Estimates only: a machine-learned model predicted what each named method would give, and no value below is a calculation or measurement. Some random noise has been added.

The short answer is that the ML-HSE06 attachment energy (one extra neutral interstitial joining a neutral cluster, positive if bound) for interstitial F bound to a complex of one vacancy and three In on adjoining lattice sites in Ge is about 2.3 eV.
Applied to the Pt_i defect directly beside the O monovacancy in β-Ga2O3, ML-HSE06 gives the association energy (energy released on pairing, with all species neutral) as about 3.6 eV.
The ML-r2SCAN data give the dopant segregation energy for an interface between ReSi (relaxed from COD 4124670) and SiGe(001) containing the C_i defect (remark: an idealized interface) as about -2.44 eV.
For an interstitial Li atom at the junction of Eu (bcc) and Si(001) (remark: an idealized interface), the ML-r2SCAN interfacial dopant segregation energy is -0.8 eV.
Next is the C_i defect next to the Cr interstitial in SiGe, where ML-HSE06 puts the pairing energy (isolated neutral defects minus neutral pair, positive if bound) at 1.5 eV.
Result for the 1NN complex of an extra Pt atom between lattice sites with the Cu-on-Si substitution in SiGe (F-43m), ML-HSE06 level, defect-pair binding energy (all species neutral, positive for attraction): about 1.48 eV.
For the nearest-neighbour pair of Si substituting for S and the Ge_Mo substitutional defect in bulk 2H-MoS2, the neutral-state binding energy at the ML-HSE06 level of theory is about 1.1 eV.
For the pair binding energy (energy of the isolated neutral defects minus that of the neutral pair) for Ge (Fd-3m) containing substitutional Al and a single Cd atom replacing Ge as nearest neighbours, the ML-HSE06 value is 0.55 eV.
The total binding energy (energy released on assembling the neutral cluster from isolated neutral defects) that ML-HSE06 assigns to the Al3V cluster in germanium is 1.4 eV.
